Estimates for ideal, clean interfaces

{"formula": "PtCoO2(0001) with a body-centered cubic W(100) overlayer", "xc": "estimated r2SCAN+rVV10", "work of separation [J/m²]": 7.07}
{"formula": "W5Si3(100) with a Ta(100) overlayer", "xc": "estimated r2SCAN+rVV10", "work of separation [J/m²]": 3.58}
{"formula": "cubic ZnS(100) with a Mo3Ge(100) overlayer", "xc": "estimated r2SCAN+rVV10", "remark": "this method failed a lab check: work of separation", "work of separation [J/m²]": 2.04}
{"formula": "P6/mmm NbB2(10-11) on Cmcm Pd3S(001)", "xc": "estimated r2SCAN+rVV10", "work of separation [J/m²]": 2.99}
{"formula": "Pm-3n Nb3Au(110) on Fm-3m InTe(100)", "xc": "estimated r2SCAN+rVV10", "work of separation [J/m²]": 2.37}
{"formula": "TaAs(101) with a Pd(100) overlayer", "xc": "estimated r2SCAN+rVV10", "work of separation [J/m²]": 3.87}
{"formula": "tetragonal PbTiO3(100) with a FePt(001) overlayer", "xc": "estimated r2SCAN+rVV10", "remark": "this method failed a lab check: work of separation", "work of separation [J/m²]": 1.85}
{"formula": "R-3m NaRhO2(10-14) on P21/c LaVO4(010)", "xc": "estimated r2SCAN+rVV10", "work of separation [J/m²]": 0.84}
{"formula": "CeO2(111) with an Os(0001) overlayer", "xc": "estimated r2SCAN+rVV10", "remark": "this method failed a lab check: a work of adhesion's change between two substrates", "work of separation [J/m²]": 2.07}
{"formula": "Cu6Sn5(001) with a tetragonal MoO2(100) overlayer", "xc": "estimated r2SCAN+rVV10", "work of separation [J/m²]": 0.83}
{"formula": "HfSi2(111) with a Mg(0001) overlayer", "xc": "estimated r2SCAN+rVV10", "remark": "this method has passed no lab check, and failed one on pairs that react", "work of separation [J/m²]": 1.82}
{"formula": "CrB(021) with a TmAu(110) overlayer", "xc": "estimated r2SCAN+rVV10", "work of separation [J/m²]": 3.62}
{"formula": "Sr(001) on Ta2C(0001) (anti-CdI2 structure)", "xc": "estimated r2SCAN+rVV10", "remark": "this method has passed no lab check, and failed one on pairs that react", "work of separation [J/m²]": 1.87}
{"formula": "YB4(100) with a PtAl(111) overlayer", "xc": "estimated r2SCAN+rVV10", "work of separation [J/m²]": 3.32}
{"formula": "Ta-terminated tungsten carbide-type TaN(10−11) with an Al3Sc(111) overlayer", "xc": "estimated r2SCAN+rVV10", "remark": "this method has passed no lab check, and failed one on pairs that react", "work of separation [J/m²]": 3.31}
{"formula": "MgF2(101) with a LaZn5(0001) overlayer", "xc": "estimated r2SCAN+rVV10", "remark": "this method failed a lab check: work of separation", "work of separation [J/m²]": 0.81}
{"formula": "Th3N4(0001) with a Mg2V2O7(001) overlayer", "xc": "estimated r2SCAN+rVV10", "work of separation [J/m²]": 1.42}
{"formula": "SrS(100) with a SnSe(010) (Cmcm) overlayer", "xc": "estimated r2SCAN+rVV10", "work of separation [J/m²]": 0.59}
{"formula": "P6/mmm LaGa2(10-12) on Pm-3m AuZn(110)", "xc": "estimated r2SCAN+rVV10", "work of separation [J/m²]": 2.29}
{"formula": "NbBO4(110) with a SrAgP(10-10) overlayer", "xc": "estimated r2SCAN+rVV10", "work of separation [J/m²]": 0.48}
{"formula": "ThNi2(0001) with a ZrGe(010) overlayer", "xc": "estimated r2SCAN+rVV10", "work of separation [J/m²]": 3.83}
{"formula": "Cmc21 Si2N2O(100) on Pnma BaH2(100)", "xc": "estimated r2SCAN+rVV10", "work of separation [J/m²]": 2.7}
{"formula": "β-silicon nitride-type Si3N4(10−10) with a Cd(0001) overlayer", "xc": "estimated r2SCAN+rVV10", "remark": "this method failed its lab check", "work of separation [J/m²]": 0.77}
{"formula": "Ta2Se3(10-1) with a Ni3Sn4(20-1) overlayer", "xc": "estimated r2SCAN+rVV10", "work of separation [J/m²]": 0.69}